Surrogate-model predictions

With surrogate HSE06, we obtain for a complex of Ta replacing an Al atom and an O interstitial in θ-Al2O3 a neutral-state association energy of 5.75 eV.